# Neural-network predictions for materials that may not exist (not calculations)

* LiMn10O20 (space group C2/c, #15): ML-r2SCAN+U predicted bandgap energy 0.54 eV
* InCrF6 (space group C2/m, #12): ML-HSE06 predicted bandgap energy 5.23 eV
* Ra3Pd2O5 (space group Immm, #71): ML-r2SCAN shear elastic modulus 44.4 GPa
* Ra2MgSc6O12 (space group Pna21, #33): ML-r2SCAN0 high-frequency relative permittivity 3.73
* SnP (space group I4mm, #107), P and Sn on each other's sites, charge: 0: ML-r2SCAN E_f (close antisite pair) 1.15 eV
* LuVO4 (space group Cmcm, #63), (011)-oriented surface: ML-r2SCAN VBM depth below vacuum 7.41 eV
* InAl4Sb5 (space group Imm2, #44), Ni_In center: ML-r2SCAN+rVV10 with HSE06 band edges (remark: further charges may be stable) (0/-1) thermodynamic transition level above the valence band edge 0.34 eV
* Ti3Au2 (space group P4/mbm, #127), (100)-oriented surface: ML-r2SCAN workfunction 4.01 eV
* Zn3TeS2 (space group Cc, #9), As_S center: ML-r2SCAN with HSE06 band edges (remark: further charges may be stable) (0/-1) thermodynamic transition level above the valence band edge 0.47 eV
* MnPd5 (space group P4/mmm, #123): ML-r2SCAN B0 169 GPa
* Rb2CdSiTe4 (space group C2, #5): ML-HSE06 predicted bandgap energy 2.24 eV
* CrNi6Ag (space group P4/mmm, #123): ML-r2SCAN plasma energy 3.64 eV
* In0.75Al0.25As/In0.5Al0.5As heterostructure, strained to InAs (001): ML-HSE06 with spin–orbit coupling (remark: this method failed a lab check) valence band offset Ev(In0.75Al0.25As) − Ev(In0.5Al0.5As) 0.05 eV
* Pt (001)–YAlO3 (010) (orthorhombic perovskite structure) interface: ML-r2SCAN+rVV10 with HSE06 band edges electron barrier height 4.59 eV
* hexagonal La (0001)/tetragonal Si3Ge (110) [diamond structure (100)] interface: ML-r2SCAN+rVV10 with HSE06 band edges (remark: this method failed a lab check) electron barrier height 0.35 eV
* Rb2HfF6 (space group P-3m1): ML-r2SCAN valence-band hole effective mass 16.4 m_0